Machine-learning estimates for real and hypothetical materials (not calculations):

ML-r2SCAN meta-GGA run on Fe5 Ga3 Ge3 Ru1 Y4 [No. 29] finished: intraband plasma frequency = 1.6 eV
ML-r2SCAN meta-GGA run on Mn3 Mo1 Pd4 Pt2 [No. 44] finished: intraband plasma frequency = 2.7 eV
ML-r²SCAN+U run on W3O6(P2O7) [P21/m] finished: intraband plasma frequency = 2.3 eV
ML-r2SCAN meta-GGA run on Sr6Cd2Bi [Immm] finished: intraband plasma frequency = 1.8 eV
ML-r2SCAN meta-GGA run on ScGa2Al [Im-3m] finished: intraband plasma frequency = 6.7 eV
ML-r2SCAN meta-GGA run on Al2 H2 Pd1 [No. 139] finished: ħω_p (r²SCAN) = 5.6 eV
ML-r2SCAN meta-GGA run on Ag5 Ga2 La6 Pd3 [No. 69] finished: intraband plasma frequency = 2.7 eV
ML-r2SCAN meta-GGA run on Ag2 Ca2 Y1 [No. 127] finished: intraband plasma frequency = 2.8 eV
ML-r2SCAN meta-GGA run on Sc8Rh [I4/mmm] finished: intraband plasma frequency = 2.0 eV
ML-r2SCAN meta-GGA run on Al2 La1 Pd4 Sn3 [No. 115] finished: intraband plasma frequency = 4.5 eV
ML-r2SCAN meta-GGA run on Au2 Ti3 V3 [No. 62] finished: intraband plasma frequency = 1.8 eV
ML-r2SCAN meta-GGA run on Cu1 Ir1 Sn1 [No. 74] finished: intraband plasma frequency = 4.6 eV